- NbIr3 on an AlN(000-1) substrate: ML-r2SCAN with HSE06 band edges (remark: this method failed a lab check) electron injection barrier 2.42 eV
- P21/c Ba2TiO4(001)/P4/nmm PbBrF(001): ML-r2SCAN+rVV10 with HSE06 band edges valence band offset ΔEv (positive if lower in the substrate) 1.61 eV
- trigonal Br6CaZn2 (P-31m, No. 162): ML-r²SCAN static dielectric constant 8.8
- triclinic CuNa2O4Ti(100) (P-1, No. 2), from the bulk band edges: ML-r2SCAN+U E_vac − E_VBM 4.47 eV
- Al7V2RuO15 (P-3c1): ML-r²SCAN shear modulus of elasticity 131 GPa
- triclinic Ge2O3Se12SnSr9 (P-1, No. 2), Sr-on-Se antisite (Sr_Se), in the growth limit that most favours this defect: ML-r2SCAN with HSE06 band edges (remark: further charges may be stable) formation energy ΔEf with the Fermi level at the center of the bandgap 3.13 eV
- cubic AlNi2Zn (Fm-3m, No. 225): ML-r2SCAN+rVV10 heat of formation -0.48 eV per atom
- P-3m1 Co2AlSi2(0001) with a Pm-3m Ni3Si(111) overlayer: ML-r2SCAN+rVV10 (remark: this method failed a lab check) separation work 3.65 J m⁻²
- orthorhombic BiMgSbSr2 (Cmc21, No. 36), Nb at the Sb position (Nb_Sb): ML-r2SCAN+rVV10 with HSE06 band edges (remark: further charges may be stable) (0/−) thermodynamic transition level above the valence band edge 0.75 eV
- a-Al0.12Ge0.38Te0.43Se0.07: ML-HSE (remark: a learned potential made the glass) predicted bandgap energy with band tails omitted 1.49 eV
- a-As0.41Te0.59: ML-HSE (remark: a learned potential made the glass) predicted bandgap energy with band tails omitted 1.30 eV
- amorphous Ni31W36Pt15Si18: ML-r²SCAN (remark: a learned potential made the glass) material density 14.55 g cm⁻³